bilayer NbOsS4; ML-r2SCAN+rVV10 (remark: this method failed a lab check); work of adhesion (Wad) 0.370 J/m²
bilayer SnTe2; ML-r2SCAN+rVV10 (remark: this method failed a lab check); work of adhesion (Wad) 0.323 J/m²
bilayer SnPO3F; ML-r2SCAN+rVV10 (remark: this method failed a lab check); work of adhesion (Wad) 0.312 J/m²
bilayer TaPd2Se3; ML-r2SCAN+rVV10 (remark: this method failed a lab check); work of adhesion (Wad) 0.368 J/m²
bilayer SI2; ML-r2SCAN+rVV10 (remark: this method failed a lab check); work of adhesion (Wad) 0.218 J/m²
bilayer Na2Sn(OH)6; ML-r2SCAN+rVV10 (remark: this method failed a lab check); work of adhesion (Wad) 0.434 J/m²
bilayer HgPSe3; ML-r2SCAN+rVV10 (remark: this method failed a lab check); work of adhesion (Wad) 0.272 J/m²
bilayer Pb3As2I6; ML-r2SCAN+rVV10 (remark: this method failed a lab check); work of adhesion (Wad) 0.230 J/m²